ML-r2SCAN with HSE06's shift predicts that amorphous aluminum boron oxynitride (B/(Al+B) = 0.31, N/(N+O) = 0.1) (remark: a learned potential made the glass; this method failed a lab check) has a predicted Eg (Tauc) of 5.8 eV.

ML-r2SCAN with HSE06's shift predicts that a-Ti₀.₃₈Si₀.₂₇Ta₀.₂₃Ba₀.₁₂O₁.₉₉₅ (remark: a learned potential made the glass; this method failed a lab check) has a predicted Eg (Tauc) of 4.4 eV.

ML-r2SCAN with HSE06's shift gives amorphous Te34Ir32P27Ti7 oxide (remark: a learned potential made the glass; this method failed a lab check) a predicted Eg (Tauc) of 3.5 eV.

ML-r2SCAN with HSE06's shift predicts that Ag₀.₄₄Zr₀.₃Hf₀.₂₆ metallic glass (remark: a learned potential made the glass; this method failed a lab check) has a predicted Eg (Tauc) of 2.4 eV.

ML-r2SCAN with HSE06's shift predicts that amorphous P12S88 (remark: a learned potential made the glass; this method failed a lab check) has a predicted Eg (Tauc) of 2.6 eV.

ML-r2SCAN with HSE06's shift predicts that amorphous Ti71Si22Hf7 oxynitride with 59% N (remark: a learned potential made the glass; this method failed a lab check) has a predicted Eg (Tauc) of 3.0 eV.

ML-r2SCAN with HSE06's shift predicts that amorphous Si61Ga29La10 oxide (remark: a learned potential made the glass; this method failed a lab check) has a predicted Eg (Tauc) of 5.8 eV.

ML-r2SCAN with HSE06's shift gives amorphous La52Zr48 oxynitride with 30% N (remark: a learned potential made the glass; this method failed a lab check) a predicted Eg (Tauc) of 3.3 eV.

ML-r2SCAN with HSE06's shift gives a-K₀.₄₄Ga₀.₃₉Lu₀.₁₇O₁.₀₆ (remark: a learned potential made the glass; this method failed a lab check) a predicted Eg (Tauc) of 3.8 eV.

ML-r2SCAN with HSE06's shift gives a-Ge₀.₅₅Si₀.₃₁Te₀.₁₄ (remark: a learned potential made the glass; this method failed a lab check) a predicted Eg (Tauc) of 0.6 eV.

ML-r2SCAN with HSE06's shift predicts that a-Si₀.₅₉Lu₀.₄₁O₁.₇₉₅ (remark: a learned potential made the glass; this method failed a lab check) has a predicted Eg (Tauc) of 6.2 eV.

ML-r2SCAN with HSE06's shift predicts that a-Zr₀.₅Si₀.₂₄Ti₀.₂Ge₀.₀₆O₂ (remark: a learned potential made the glass; this method failed a lab check) has a predicted Eg (Tauc) of 4.5 eV.

ML-r2SCAN with HSE06's shift gives a-Hf₀.₅₄Te₀.₄₆O₂ (remark: a learned potential made the glass; this method failed a lab check) a predicted Eg (Tauc) of 3.9 eV.

ML-r2SCAN with HSE06's shift gives amorphous Si61P27Zn12 oxide (remark: a learned potential made the glass; this method failed a lab check) a predicted Eg (Tauc) of 6.2 eV.

ML-r2SCAN with HSE06's shift gives a-Hf₀.₆₄Nb₀.₁₇Y₀.₁₂Al₀.₀₇O₁.₉₉ (remark: a learned potential made the glass; this method failed a lab check) a predicted Eg (Tauc) of 4.5 eV.

ML-r2SCAN with HSE06's shift predicts that amorphous Te49Se51 (remark: a learned potential made the glass; this method failed a lab check) has a predicted Eg (Tauc) of 0.8 eV.